Rough figures, taken from calculations and perturbed at random

F on O's site next to interstitial O in ferroelectric orthorhombic HfO2 was studied in approximate HSE06 (remark: the host may rearrange around F_O–O_i(+2)), where its binding energy associated with F_O(+1) + O_i(+1) → F_O–O_i(+2) equals 0.06 eV.